Neural-network predictions for materials that may not exist (not calculations)

AsBrF2 (Ama2, #40) was studied in ML-HSEsol, where its high-frequency dielectric constant equals 2.64.